Estimates, from a fitted model

For each compound: ML-estimated thermal conductivity κ [W/(m K)]; ML-estimated formation enthalpy per atom [eV/atom]
Ba0.03Sr7.977Ge2.043Bi7.949Se24 | 0.468, -1.05
NaSm₀.₄La₀.₆Te₂ (sodium samarium lanthanum telluride) | 1.21, -1.53
Sr2NiSn | 1.24, -0.47
Ca₂.₈₈Fe₀.₀₉Mn₀.₀₃Al₁.₆Ga₀.₄Si₃O₁₂ | 5.3, -3.33
Cu₃NbS₃.₈₆Se₀.₁₄ | 3.64, -0.71
Ca₀.₉₉Ba₀.₀₁MgC₂O₆ | 4.68, -2.42
Sr4BiB3O10 | 1.20, -2.81
CeInSe₃ (cerium indium selenide) | 0.75, -1.45